Surrogate-model predictions

compound	theory	remark	work of separation [J/m²]
TaB2 (10-11) [P6/mmm] deposited on LiI (100) [Fm-3m]	surrogate r2SCAN+rVV10	this method failed a lab check: work of separation	0.6